{"formula": "Al0.56Zr0.44OxNy glass (N/(N+O) = 0.1)", "xc": "ML-r2SCAN+rVV10", "remark": "a learned potential made the glass", "ΔEf [eV per atom]": -3.2}
{"formula": "Ge32Se64Te4 glass", "xc": "ML-r2SCAN+rVV10", "remark": "a learned potential made the glass", "ΔEf [eV per atom]": -0.2}
{"formula": "amorphous Co61Ge39 oxynitride with 40% N", "xc": "ML-r2SCAN+rVV10", "remark": "a learned potential made the glass", "ΔEf [eV per atom]": -1.1}
{"formula": "amorphous Zr47As18Sb10Hf25", "xc": "ML-r2SCAN+rVV10", "remark": "a learned potential made the glass", "ΔEf [eV per atom]": -0.7}
{"formula": "Nb11P13Si76 glass", "xc": "ML-DFT-r2SCAN", "remark": "a learned potential made the glass", "ΔEf [eV per atom]": 0.1}
{"formula": "Al0.34Hf0.33Si0.33OxNy glass (N/(N+O) = 0.87)", "xc": "ML-r2SCAN+rVV10", "remark": "a learned potential made the glass", "ΔEf [eV per atom]": -1.6}
{"formula": "amorphous Cu60La40 oxide", "xc": "ML-r2SCAN+rVV10", "remark": "a learned potential made the glass", "ΔEf [eV per atom]": -2.3}
{"formula": "amorphous Si61Al28Sb11 oxide", "xc": "ML-r2SCAN+rVV10", "remark": "a learned potential made the glass", "ΔEf [eV per atom]": -2.8}
{"formula": "amorphous B76Hf24 oxide", "xc": "ML-r2SCAN+rVV10", "remark": "a learned potential made the glass", "ΔEf [eV per atom]": -2.9}
{"formula": "Al0.44Si0.33Zr0.23O1.78 glass", "xc": "ML-r2SCAN+rVV10", "remark": "a learned potential made the glass", "ΔEf [eV per atom]": -3.2}
{"formula": "In0.55Sn0.22Al0.17Zn0.06O1.58 glass", "xc": "ML-r2SCAN+rVV10", "remark": "a learned potential made the glass", "ΔEf [eV per atom]": -2.0}
{"formula": "amorphous Hf55Ga27Sn18 oxide", "xc": "ML-r2SCAN+rVV10", "remark": "a learned potential made the glass", "ΔEf [eV per atom]": -2.9}
{"formula": "B0.4C0.6 glass (ρ = 3.347 g/cm³)", "xc": "ML-r2SCAN+rVV10", "remark": "a learned potential made the glass", "ΔEf [eV per atom]": 0.5}
{"formula": "Ti0.84Ta0.09Ge0.07O2.045 glass", "xc": "ML-r2SCAN+rVV10", "remark": "a learned potential made the glass", "ΔEf [eV per atom]": -3.2}
{"formula": "amorphous Nb77Pb23 oxide", "xc": "ML-r2SCAN+rVV10", "remark": "a learned potential made the glass", "ΔEf [eV per atom]": -2.6}
{"formula": "Ge19S21Sb15Se45 glass", "xc": "ML-r2SCAN+rVV10", "remark": "a learned potential made the glass", "ΔEf [eV per atom]": -0.2}
{"formula": "H34P31Zr35 glass", "xc": "ML-DFT-r2SCAN", "remark": "a learned potential made the glass", "ΔEf [eV per atom]": -0.8}
{"formula": "Te0.77Mg0.23OxNy glass (N/(N+O) = 0.57)", "xc": "ML-r2SCAN+rVV10", "remark": "a learned potential made the glass", "ΔEf [eV per atom]": -0.7}
{"formula": "Zn0.88In0.09Si0.03O1.075 glass", "xc": "ML-r2SCAN+rVV10", "remark": "a learned potential made the glass", "ΔEf [eV per atom]": -1.6}
{"formula": "non-crystalline B13Fe68Hf19", "xc": "ML-DFT-r2SCAN", "remark": "a learned potential made the glass", "ΔEf [eV per atom]": 0.0}
{"formula": "Hf0.74Si0.16Al0.1O1.95 glass", "xc": "ML-r2SCAN+rVV10", "remark": "a learned potential made the glass", "ΔEf [eV per atom]": -3.5}
{"formula": "amorphous H59Si41 oxide", "xc": "ML-r2SCAN+rVV10", "remark": "a learned potential made the glass", "ΔEf [eV per atom]": -2.4}
{"formula": "amorphous Pb6Te70Sb24", "xc": "ML-r2SCAN+rVV10", "remark": "a learned potential made the glass", "ΔEf [eV per atom]": 0.0}
{"formula": "Ge16S5Se42Te37 glass", "xc": "ML-r2SCAN+rVV10", "remark": "a learned potential made the glass", "ΔEf [eV per atom]": 0.0}
{"formula": "Hf0.76Ti0.18Si0.06OxNy glass (N/(N+O) = 0.71)", "xc": "ML-r2SCAN+rVV10", "remark": "a learned potential made the glass", "ΔEf [eV per atom]": -2.2}
{"formula": "amorphous Sn60Hf22Ga18 oxide", "xc": "ML-r2SCAN+rVV10", "remark": "a learned potential made the glass", "ΔEf [eV per atom]": -2.2}
{"formula": "amorphous Nb68Te21O11 oxide", "xc": "ML-r2SCAN+rVV10", "remark": "a learned potential made the glass", "ΔEf [eV per atom]": -2.5}
{"formula": "Ge34In32Te34 glass", "xc": "ML-r2SCAN+rVV10", "remark": "a learned potential made the glass", "ΔEf [eV per atom]": -0.1}
{"formula": "H26Y74 glass (ρ = 2.401 g/cm³)", "xc": "ML-r2SCAN+rVV10", "remark": "a learned potential made the glass", "ΔEf [eV per atom]": -0.2}
{"formula": "Si0.48Ba0.39Al0.13OxNy glass (N/(N+O) = 0.55)", "xc": "ML-r2SCAN+rVV10", "remark": "a learned potential made the glass", "ΔEf [eV per atom]": -2.1}
{"formula": "Si0.5Na0.38B0.12OxNy glass (N/(N+O) = 0.18)", "xc": "ML-r2SCAN+rVV10", "remark": "a learned potential made the glass", "ΔEf [eV per atom]": -2.4}
{"formula": "Y0.8Zn0.2O1.4 glass", "xc": "ML-r2SCAN+rVV10", "remark": "a learned potential made the glass", "ΔEf [eV per atom]": -3.4}